Surrogate-model predictions for real and hypothetical materials:

According to ML-HSE06 + spin-orbit coupling, the Cd0.25Mg0.75S0.9375Se0.0625/Hg0.3125Zn0.6875S0.0625Se0.9375 interface, pseudomorphic on Ge(110) (remark: this method failed a lab check) has a VBO (Cd0.25Mg0.75S0.9375Se0.0625 − Hg0.3125Zn0.6875S0.0625Se0.9375) of -1.43 eV.
According to ML-r²SCAN+rVV10 with HSE06 band edges, single-layer HfS2 on a PtTe2 electrode (remark: this method failed a lab check) has an electron injection barrier of 0.25 eV.
According to ML-r²SCAN with HSE06 band edges, interstitial H in monoclinic Sc2S3 (C2/m) (in the growth that favours it most) (remark: further charges may be stable) has a formation energy (EF = Eg/2) of 0.86 eV.
At the ML-r²SCAN level, a (110)-oriented monoclinic In4Sn surface (C2/m) shows an electron work function of 4.01 eV.
At the ML-r²SCAN level, non-crystalline Hf0.75Y0.25O0.75N0.75 (remark: a learned potential made the glass) shows an ε(0) of 23.6.
According to ML-r²SCAN, the MgRh–amorphous Al2O3 interface (remark: a learned potential made the glass) has an unrelaxed work of separation of 1.95 J/m^2.
According to ML-r²SCAN, a (20-21)-oriented hexagonal MnCo3Sn2 surface (P-6m2) has an electron work function of 4.37 eV.
According to ML-HSE06 + spin-orbit coupling, the CdS1−xTex (x = 0.75)/Cd0.3125Mg0.6875S0.125Te0.875 interface, pseudomorphic on CdS0.25Te0.75(001) (remark: this method failed a lab check) has a VBO (CdS0.25Te0.75 − Cd0.3125Mg0.6875S0.125Te0.875) of 0.34 eV.
At the ML-r²SCAN with HSE06 band edges level, Si on Ga's site in GaAl3P4 (Pm) (remark: further charges may be stable) shows a (0/+) thermodynamic transition level above the valence band edge of 2.27 eV.
At the ML-r²SCANh level, trigonal Lu2HgO4 (P-3m1) shows an E_f of -2.85 eV/atom.
According to ML-r²SCAN, the AuAl2–Ga2AsP(001) interface has an interface energy of 0.94 J/m^2.
At the ML-r²SCAN+rVV10 with HSE06 band edges level, the rhombohedral Bi2Se3(0001)/rhombohedral BaSiF6(10-10) interface, lattice match 2 shows a VBO (Bi2Se3 − BaSiF6) of 4.65 eV.
According to ML-r²SCAN, monoclinic Ca8Cu2In (C2/m) has an E_f of -0.11 eV/atom.
At the ML-r²SCAN level, ScPt3Al2 (P63/mmc) shows a predicted bandgap energy of 0.00 eV.
According to ML-r²SCAN+rVV10, Li2Mg3S4 (R-3m) has a modulus of rigidity (G) of 43.5 GPa.
At the ML-r²SCAN+rVV10 level, L10 MnPt(101)/orthorhombic TiGe2(010) (remark: this method failed a lab check) shows a work of separation per unit area of 2.87 J/m^2.
According to ML-r²SCANh, Sm2Hf7Si17PdO53 (P2) has an E_f of -3.18 eV/atom.
At the ML-HSE06 level, rhombohedral LiCa3YMg3S8 (R-3m) shows an E_f of -1.97 eV/atom.
According to ML-r²SCAN, rhombohedral BiSc3(BO3)4 (R3) has an E_f of -2.95 eV/atom.
According to ML-HSE06, the (011) surface of Ra2ErF7 (P21/c) (from the bulk band edges) (remark: 4f levels left out) has an ionization potential (IP) of 9.00 eV.
At the ML-r²SCAN level, the Ba3Ag–amorphous Al2O3 interface, with 4.5 interfacial O atoms per nm² (remark: a learned potential made the glass; this method failed a lab check) shows an EWF of 3.16 eV.
According to ML-r²SCAN, a neutral Si vacancy in tetragonal ThRhSi3 (I4mm) (Si-rich) has a defect formation energy of 1.21 eV.
At the ML-r²SCAN with hybrid band edges level, amorphous Si0.9Ga0.1O1.67N0.19 on a 4H-SiC substrate (remark: a learned potential made the glass; this method failed a lab check) shows a conduction band offset (CBO, Si0.9Ga0.1O1.67N0.19 relative to 4H-SiC) of 2.37 eV.
At the ML-r²SCAN with HSE06 band edges level, a Sb vacancy in trigonal RbSb(PO4)2 (P-3) (in the growth that favours it most) (remark: further charges may be stable) shows a formation energy (EF = Eg/2) of 7.41 eV.